Surrogate-model predictions

{"compound": "CdCl2(0001) [R-3m]/Lu2Si2O7(010) [C2/m] junction", "method": "ML-r²SCAN+rVV10", "work per unit area to separate the interface into two free surfaces [J m⁻²]": 0.42}
{"compound": "Hf(0001) on Pd2Si(10−11) (Fe2P structure)", "method": "ML-r²SCAN+rVV10", "remark": "this method has passed no lab check, and failed one on pairs that react", "reversible work per unit area to separate the interface into two free surfaces [J m⁻²]": 3.91}